Learned estimates of DFT results for known or invented materials (not first-principles results):

Formula	Space group	Functional	Remark	Result
InAl4As5	C2221	ML-r2SCAN+rVV10	without LO-TO splitting	top zone-centre optical mode 387 cm⁻¹
amorphous Zn71Te17Bi9Sn3 oxide	-	ML-r²SCAN	a learned potential made the glass	static relative permittivity ε_r 15.7